Surrogate-model predictions

ML-predicted r2SCAN+rVV10 run on hexagonal ZrB₂(10-11) deposited on orthorhombic PtO₂(010) (remark: this method failed a lab check: work of separation) finished: separation work = 4.54 J/m²
ML-predicted r2SCAN+rVV10 run on F-43m AlAs(110) on P63/mmc CaIn2P2(10-10) finished: separation work = 0.94 J/m²